Output of a DFT surrogate (not simulated directly):

1. CsNa<sub>2</sub>Ti<sub>6</sub>GaO<sub>14</sub> (I-42m): ML-r²SCAN+U effective mass (holes) 8.0 m_0
2. LiSnO(PO<sub>4</sub>) (Pnma): ML-r2SCAN effective mass (holes) 2.63 m_0
3. K2SiF6 (P63mc): ML-r2SCAN effective mass (holes) 15.5 m_0
4. La<sub>5</sub>Ti<sub>4</sub>O<sub>15</sub> (P2<sub>1</sub>/c): ML-r²SCAN+U effective mass (holes) 7.2 m_0
5. MnCr5In2O17 (Amm2): ML-r²SCAN+U effective mass (holes) 7.4 m_0
6. SrLaAgTe<sub>3</sub> (I4<sub>1</sub>/amd): ML-r²SCAN+rVV10 effective mass (holes) 0.70 m_0
7. C18H12CuKN2O2 (P-1): ML-r²SCAN+rVV10 effective mass (holes) 12.7 m_0
8. CaMg<sub>2</sub>V<sub>2</sub>O<sub>8</sub> (I4<sub>1</sub>/acd): ML-r2SCAN effective mass (holes) 8.1 m_0
9. Ta<sub>6</sub>O<sub>11</sub>F (P1): ML-r²SCAN+U effective mass (holes) 3.9 m_0
10. AlV(P<sub>2</sub>O<sub>7</sub>)<sub>2</sub> (P1): ML-r²SCAN+U effective mass (holes) 8.4 m_0
11. Cs<sub>2</sub>MgBr<sub>4</sub> (Pnma): ML-r2SCAN effective mass (holes) 2.82 m_0
12. Co<sub>2</sub>Ti<sub>3</sub>O<sub>8</sub> (R-3m): ML-r²SCAN+U effective mass (holes) 3.4 m_0
13. CsInF<sub>3</sub> (P4/mbm): ML-r²SCAN+rVV10 effective mass (holes) 1.24 m_0
14. ordered In<sub>0.5</sub>Al<sub>0.5</sub>F<sub>2</sub> (C2/c): ML-r²SCAN+rVV10 effective mass (holes) 1.40 m_0
15. PdSnSi<sub>22</sub>O<sub>48</sub> (C2/m): ML-r2SCAN effective mass (holes) 5.5 m_0
16. Fr<sub>4</sub>PdSi<sub>2</sub>O<sub>7</sub> (P-1): ML-r2SCAN effective mass (holes) 10.9 m_0
17. CaZn<sub>3</sub>O<sub>4</sub> (Pmn2<sub>1</sub>): ML-r2SCAN effective mass (holes) 2.90 m_0
18. PbSc<sub>2</sub>Te<sub>4</sub> (C2/m): ML-r2SCAN effective mass (holes) 0.34 m_0
19. KSi<sub>2</sub>P<sub>3</sub> (C2/c): ML-r²SCAN+rVV10 effective mass (holes) 0.97 m_0
20. K<sub>2</sub>ThO<sub>3</sub> (C2/m): ML-r2SCAN effective mass (holes) 5.6 m_0
21. C<sub>20</sub>H<sub>34</sub>N<sub>4</sub>O<sub>4</sub>S<sub>2</sub> (P-1): ML-r²SCAN+rVV10 effective mass (holes) 10.4 m_0
22. U3Ta2Tl2SO16 (P-1): ML-r2SCAN effective mass (holes) 4.7 m_0
23. CaYAgTe<sub>3</sub> (C2/m): ML-r2SCAN effective mass (holes) 0.41 m_0
24. NaYTe<sub>2</sub> (R-3m): ML-r²SCAN+rVV10 effective mass (holes) 0.57 m_0
25. Hg(OH)F (P-1): ML-r2SCAN effective mass (holes) 1.98 m_0
26. YInS<sub>3</sub> (P2<sub>1</sub>/m): ML-r²SCAN+rVV10 effective mass (holes) 1.28 m_0
27. K<sub>3</sub>Rb<sub>2</sub>Li<sub>9</sub>Mn<sub>2</sub>O<sub>12</sub> (P1): ML-r2SCAN effective mass (holes) 14.6 m_0
28. InLiS<sub>2</sub> (P6<sub>3</sub>/mmc): ML-r²SCAN+rVV10 effective mass (holes) 1.09 m_0
29. Li<sub>3</sub>CdRhS<sub>6</sub> (P2<sub>1</sub>): ML-r²SCAN+U effective mass (holes) 2.31 m_0
30. Na<sub>2</sub>MgSi<sub>4</sub>N<sub>4</sub>H<sub>20</sub> (I4<sub>1</sub>/a): ML-r2SCAN effective mass (holes) 6.0 m_0
31. Hf3MnC2N7 (P21212): ML-r2SCAN effective mass (holes) 2.73 m_0
32. MnCoBi<sub>2</sub>MoO<sub>11</sub> (P1): ML-r²SCAN+U effective mass (holes) 3.4 m_0